| Crystal | Symmetry | Functional | Electronic DOS at the Fermi energy [per eV per atom] |
|---|---|---|---|
| Sc6PtIn5 | Cmmm | ML-r²SCAN | 0.594 |
| In2Hf | No. 65 | ML-r²SCAN | 0.343 |
| NiIr2Si2 | No. 15 | ML-r²SCAN | 0.359 |
| AsMoN2 | No. 65 | ML-r²SCAN | 0.268 |
| Sn2IrMg3La3 | No. 189 | ML-r²SCAN | 0.622 |
| LiCu2Zn2 | Cmcm | ML-r²SCAN | 0.263 |
| Sn3Er4MgBa2 | No. 115 | ML-r²SCAN | 0.508 |
| SnMg2 | No. 12 | ML-r²SCAN | 0.329 |
| Al2Pd3Mo2 | No. 12 | ML-r²SCAN | 0.501 |
| Y2GeAsPdPt | No. 43 | ML-r²SCAN | 0.348 |
| Rh2Ti3La | No. 99 | ML-r²SCAN | 0.84 |
| ordered AcNbTe2.4S1.6 | No. 36 | ML-r2SCAN+rVV10 | 0.126 |
| Ba6AlSb2 | P-62m | ML-r2SCAN+rVV10 | 0.524 |
| Ti3Ca3Si4 | No. 38 | ML-r²SCAN | 0.490 |
| Ga4IrY2Ge2 | No. 139 | ML-r²SCAN | 0.235 |
| Al3Ni4Si | No. 164 | ML-r²SCAN | 0.312 |
| ZnZrGeAs | No. 129 | ML-r²SCAN | 0.277 |
| Co9VNb2 | No. 123 | ML-r²SCAN | 0.554 |
| WRhSe | I4mm | ML-r²SCAN | 0.611 |
| BaZrAs2 | R3m | ML-r2SCAN+rVV10 | 0.163 |
| Ba2S3RhGe4 | No. 115 | ML-r²SCAN | 0.345 |
| Fe5BaP2 | No. 2 | ML-r²SCAN | 0.474 |
| ScMn2Al | P4mm | ML-r²SCAN | 0.482 |
| Mg3PtRh2Zr3 | No. 189 | ML-r²SCAN | 0.73 |
| Ru2TbP2 | No. 139 | ML-r²SCAN | 0.358 |
| Sc6YB8 | No. 225 | ML-r²SCAN | 0.471 |
| RbAmS4 | P4/nbm | ML-r2SCAN+rVV10 | 0.375 |
| Y6Al15Mo2As12Ir2 | No. 156 | ML-r²SCAN | 0.158 |
| GaBeFe6 | No. 187 | ML-r²SCAN | 0.524 |
| BiCaCoGe3 | I-4m2 | ML-r²SCAN | 0.371 |
| Ga4Cr4Sr3 | No. 217 | ML-r²SCAN | 0.318 |
| Ti9Zn2Al | P4/mmm | ML-r²SCAN | 0.89 |